Estimated by a model fitted to DFT

rhombohedral perovskite LaAlO3, Be_Al-Ge_La pair by estimated HSE06 => E_B (neutral) 3.57 eV
bixbyite Y2O3, Cd on the Y sublattice with one Mg atom in place of a host Y atom as its nearest neighbour by ML-estimated HSE06 (remark: shallow levels aren't counted) => ε(-1/-2) referenced to the valence band edge 1.45 eV
BeO (space group P63mc), Mo_int in the +3 charge state, wurtzite by surrogate HSE06 => migration barrier 2.19 eV
4H-SiC, B_C-F_C pair by ML-estimated HSE06 => binding energy with pair and constituents neutral 3.26 eV
GeO2, S on interstitial sites with charge -2, α-quartz by estimated r2SCAN => activation energy for migration 0.49 eV
In0.5Ga0.5As, with In and Ga in alternate (001) planes (the real alloy is mostly random), V_As-Cr_i pair by surrogate HSE06 => neutral-state association energy 0.73 eV
ZB InP, substitutional Cd on the In site paired with one Mo atom in place of a host In atom at nearest-neighbour distance by estimated HSE06 => fixed-charge binding energy (q = 0) 0.34 eV
zinc-blende ZnSe, one Ti atom in place of a host Zn atom as a nearest neighbour of a single Mo atom replacing Zn by surrogate HSE06 (remark: shallow levels aren't counted) => transition level above valence band (+3/+2) 0.45 eV
baddeleyite (ZrO2), In on Zr's site next to interstitial C by surrogate HSE06 (remark: shallow levels aren't counted) => transition level above valence band (-2/-3) 3.86 eV
Hf0.5Zr0.5O2 in hafnia's polar orthorhombic form, with Hf and Zr in alternate (001) planes, iron at a hafnium site paired with indium at a hafnium site by ML-HSE06 => fixed-charge binding energy (q = +1) 0.33 eV
diamond cubic Si (space group Fd-3m), single Cl interstitial as a nearest neighbour of interstitial Li by surrogate HSE06 => reaction energy gain for Cl_i(0) + Li_i(+1) → Cl_i–Li_i(+1) 0.36 eV
monoclinic HfO2 (space group P21/c), Ba_Hf-Cr_i complex by ML-HSE06 => energy gain upon Ba_Hf(-2) + Cr_i(-1) → Ba_Hf–Cr_i(-3) -0.03 eV